# Properties predicted by machine learning for real and hypothetical materials (not calculations)

With ML-DFT (r2SCAN), we obtain for MgGa7Rh14Au [P4mm, No. 99] a K_0 of 209 GPa.
Calculations on HfZr5Al2O15 [P-3m1, No. 164] with ML-DFT (r2SCAN) yield a K_0 of 219 GPa.
With ML-r2SCAN+U, we obtain for Y3MnS6 [Cmc21] a K_0 of 65 GPa.
With ML-DFT (r2SCAN), we obtain for Hf2Pd2Sn [P3m1] a K_0 of 146 GPa.
With ML-DFT (r2SCAN), we obtain for SrY5Ag6 [Cmmm, No. 65] a K_0 of 62 GPa.
With ML-DFT (r2SCAN), we obtain for CrFe10NiPd8 [Imm2, No. 44] a K_0 of 172 GPa.
With ML-r2SCAN+rVV10, we obtain for Th7Tl28Ge3SeS33 [C2/m, No. 12] a K_0 of 31 GPa.
Calculations on Ta2NbH3S6 [P3, No. 143] with ML-DFT (r2SCAN) yield a K_0 of 26 GPa.
Calculations on Sr3BiP [P21/c, No. 14] with ML-r2SCAN+rVV10 yield a K_0 of 33 GPa.
Calculations on Os2Cu3Al3 [Pn-3m] with ML-DFT (r2SCAN) yield a K_0 of 196 GPa.
Calculations on Ga2TaNb3O12 [R3m, No. 160] with ML-DFT (r2SCAN) yield a K_0 of 207 GPa.
Calculations on Zr3Co3SnIn2 [Amm2, No. 38] with ML-DFT (r2SCAN) yield a K_0 of 122 GPa.
With ML-DFT (r2SCAN), we obtain for Sr6Ta3Al2Cu7C10 [Fd-3m, No. 227] a K_0 of 110 GPa.
With ML-DFT (r2SCAN), we obtain for Na2Cd2CuAgS4 [P3m1, No. 156] a K_0 of 47 GPa.
Calculations on Zr8Co3Au [C222, No. 21] with ML-DFT (r2SCAN) yield a K_0 of 114 GPa.
Calculations on Pt4CuSb3 [P6/mmm, No. 191] with ML-r2SCAN+rVV10 yield a K_0 of 158 GPa.
With ML-DFT (r2SCAN), we obtain for Lu3LaS6 [R3, No. 146] a K_0 of 74 GPa.
With ML-DFT (r2SCAN), we obtain for Ba4SnHgTe6P2O4 [P-1] a K_0 of 23 GPa.
Calculations on ZrVB2 [Pmma, No. 51] with ML-DFT-PBEsol yield a K_0 of 224 GPa.
With ML-r2SCAN+rVV10, we obtain for CdP6SeN10 [C2/m, No. 12] a K_0 of 147 GPa.
Calculations on Ac3AgS2 [R-3] with ML-r2SCAN+rVV10 yield a K_0 of 59 GPa.
Calculations on Ca3AuSr [Pm] with ML-DFT (r2SCAN) yield a K_0 of 22 GPa.
Calculations on SrZnLaBiO6 [P-1, No. 2] with ML-DFT (r2SCAN) yield a K_0 of 134 GPa.
Calculations on wolframite NiWO4 with ML-r2SCAN+U yield a K_0 of 176 GPa.